# Learned estimates of DFT results (not first-principles results)

Task: estimate the ML-HSE06 result for SmP5O14 (C2/c) (remark: 4f levels left out).
Answer: predicted band gap 7.61 eV

Q: What does ML-r²SCAN give for the (11-20) surface plane of ZrTi2B6 (P6/mmm)?
A: The work function is 4.27 eV.

Task: estimate the ML model of a dielectric-dependent hybrid + spin-orbit coupling result for the junction between Sr0.5Pb0.5Hf0.75Ge0.25O3 and KNbO3 grown on PbZr0.25Sn0.75O3(001) (remark: this method failed a lab check).
Answer: electron barrier from the first layer into the second -2.21 eV

Q: What does ML-r2SCAN+rVV10 give for Ta3RhGe2C (F-43m)?
A: The shear modulus is 102 GPa.

Task: estimate the ML-r2SCAN+rVV10 result for amorphous K42Si35Al12Ti11 oxide (remark: a learned potential made the glass).
Answer: Young's modulus 39.7 GPa

Q: What does ML-r²SCAN give for the GdSi–CdSe(000-1) interface?
A: The interface energy is -1.15 J/m².

Q: What does ML-r²SCAN give for Y3Cu2Si3 (Cmcm)?
A: The bulk modulus is 96 GPa.

Q: What does an ML model of a dielectric-dependent hybrid + spin-orbit coupling give for CaGeO3/KNbO3 on LSAT(001) (remark: this method failed a lab check)?
A: The electron barrier from the first layer into the second is -0.91 eV.

Q: What does ML-r²SCAN give for an isolated Pd impurity in Y (Im-3m)?
A: The heat of solution from its element is -1.14 eV.

Task: estimate the ML-r2SCAN+rVV10 result for W(110)/CoSi2(110) (remark: this method failed a lab check).
Answer: work of separation 4.88 J/m²

Q: What does ML-r2SCAN+U+rVV10 give for TlMnBr4 (P-1)?
A: The mean electron mass is 1.25 m_e.

Q: What does ML-r²SCAN give for MgIn on Ge(110)?
A: The interface energy is 0.46 J/m².

Task: estimate the ML-r2SCAN+rVV10 result for amorphous (In2O3)0.361(SnO2)0.503(WO3)0.136 (remark: a learned potential made the glass).
Answer: Young's modulus 107 GPa

Task: estimate the ML-r2SCAN+rVV10 with HSE06 band edges result for PtTe2 monolayer supported on As(0001) (remark: this method failed a lab check).
Answer: electron barrier 0.44 eV

Q: What does ML-r²SCAN give for Ir2AgIn4 (R-3m)?
A: The shear modulus is 30.7 GPa.

Q: What does ML-r2SCAN+rVV10 give for Na4La3CrIn8Br24 (R3)?
A: The mean electron mass is 20.6 m_e.

Task: estimate the ML-r2SCAN+rVV10 with HSE06 band edges result for F-43m AlAs(110) on P4/nmm BaHfN2(001), fit 2.
Answer: valence offset (film less substrate) -1.29 eV

Q: What does ML-r²SCAN give for CaRh4Hg6 (P-6m2)?
A: The plasma frequency is 3.38 eV.

Task: estimate the ML-HSE06 result for Th2CdMgAs2N2 (Pccm).
Answer: predicted band gap 1.39 eV

Q: What does ML-r2SCAN+rVV10 with HSE06 band edges give for zinc on the indium site in ZnInAsSe (R3m) (remark: further charges may be stable)?
A: The transition level above valence band (0/-1) is 0.02 eV.

Q: What does ML-r²SCAN give for the ErZn12–AlGaN2(0001) interface?
A: The interface energy is 1.19 J/m².

Task: estimate the ML-PBEsol+U result for CuAl3O8 (Cm).
Answer: electronic permittivity 6.31

Task: estimate the ML-r²SCAN result for Hf4NbIn3 (P4/mmm).
Answer: plasma frequency 3.47 eV

Q: What does an ML model of the study of a defect (r2SCAN, against HSE06's band edges) give for a lanthanum dopant on a sodium site in NaB3 (P4/mbm) (remark: further charges may be stable)?
A: The defect's formation energy in mid-gap, under the growth that favours it is 3.02 eV.